Learned estimates of DFT results for real and hypothetical materials (not simulated directly).

We ran ML-r²SCAN+rVV10 on gallium aluminum antimonide (GaAl₇Sb₈) (F-43m, no. 216) and found that its K0 is 57 GPa.